Values estimated by a neural network for possibly hypothetical materials:

According to ML-DFT (r2SCAN), Ti8C3As2Ir3 [P-6, no. 174] has an estimated energy gap of 0.0 eV. According to ML-rev-vdW-DF2, KReFe2 [P4/nmm] has an estimated energy gap of 0.0 eV. According to ML-DFT (r2SCAN), ZrNbMo14 [Cmmm, no. 65] has an estimated energy gap of 0.0 eV. According to ML-DFT (r2SCAN), Lu2Ag4Al5 [Immm, no. 71] has an estimated energy gap of 0.0 eV.